monolayer BiOBr on Pt(111); ML-r2SCAN+rVV10 with HSE06 band edges (remark: this method failed a lab check); electron injection barrier 0.19 eV
1L-HfS2 contacted by TiC (100); ML-r2SCAN+rVV10 with HSE06 band edges (remark: this method failed a lab check); electron injection barrier 0.26 eV
1L-WSSe (S side down) contacted by Td-WTe2; ML-r2SCAN+rVV10 with HSE06 band edges (remark: this method failed a lab check); electron injection barrier 0.59 eV
monolayer PtS2 on ZrN(100); ML-r2SCAN+rVV10 with HSE06 band edges (remark: this method failed a lab check); electron injection barrier 0.90 eV
monolayer BiOI on Cd(10-10); ML-r2SCAN+rVV10 with HSE06 band edges (remark: this method failed a lab check); electron injection barrier -0.42 eV
1L-ZrNCl contacted by Cu (110); ML-r2SCAN+rVV10 with HSE06 band edges (remark: this method failed a lab check); electron injection barrier 0.05 eV
1L-ZrNCl contacted by Cu (100); ML-r2SCAN+rVV10 with HSE06 band edges (remark: this method failed a lab check); electron injection barrier 0.12 eV
1L-WS2 contacted by Sc (0001); ML-r2SCAN+rVV10 with HSE06 band edges (remark: this method failed a lab check); electron injection barrier 0.62 eV
1L-MoTe2 contacted by CoSi2 (111); ML-r2SCAN+rVV10 with HSE06 band edges (remark: this method failed a lab check); electron injection barrier 1.08 eV
monolayer antimonene on NbC(100); ML-r2SCAN+rVV10 with HSE06 band edges (remark: this method failed a lab check); electron injection barrier 0.43 eV
1L-BiOI contacted by Cu3Au (111); ML-r2SCAN+rVV10 with HSE06 band edges (remark: this method failed a lab check); electron injection barrier -0.45 eV
1L-PdSe2 contacted by NiAl (110); ML-r2SCAN+rVV10 with HSE06 band edges (remark: this method failed a lab check); electron injection barrier 1.02 eV
1L-PtSe2 contacted by RuAl (110); ML-r2SCAN+rVV10 with HSE06 band edges (remark: this method failed a lab check); electron injection barrier 1.11 eV
1L-InSe contacted by Sb (01-12); ML-r2SCAN+rVV10 with HSE06 band edges (remark: this method failed a lab check); electron injection barrier 0.28 eV
monolayer ZrNCl on VSe2; ML-r2SCAN+rVV10 with HSE06 band edges (remark: this method failed a lab check); electron injection barrier 0.60 eV
1L-WSe2 contacted by Sb (0001); ML-r2SCAN+rVV10 with HSE06 band edges (remark: this method failed a lab check); electron injection barrier 0.60 eV
1L-SnSe contacted by CoSi2 (110); ML-r2SCAN+rVV10 with HSE06 band edges (remark: this method failed a lab check); electron injection barrier 0.90 eV
monolayer TiS3 on ZrC(100); ML-r2SCAN+rVV10 with HSE06 band edges (remark: this method failed a lab check); electron injection barrier 0.17 eV
1L-MoSi2N4 contacted by NbN (100); ML-r2SCAN+rVV10 with HSE06 band edges (remark: this method failed a lab check); electron injection barrier -0.15 eV
1L-BiOI contacted by WSi2 (110); ML-r2SCAN+rVV10 with HSE06 band edges (remark: this method failed a lab check); electron injection barrier -0.58 eV
1L-WS2 contacted by Cu (100); ML-r2SCAN+rVV10 with HSE06 band edges (remark: this method failed a lab check); electron injection barrier 0.64 eV
monolayer SnSe2 on Sn(100); ML-r2SCAN+rVV10 with HSE06 band edges (remark: this method failed a lab check); electron injection barrier 0.06 eV
1L-GeSe contacted by Sb (01-12); ML-r2SCAN+rVV10 with HSE06 band edges (remark: this method failed a lab check); electron injection barrier 1.02 eV
1L-MoSi2N4 contacted by Td-MoTe2; ML-r2SCAN+rVV10 with HSE06 band edges (remark: this method failed a lab check); electron injection barrier 1.03 eV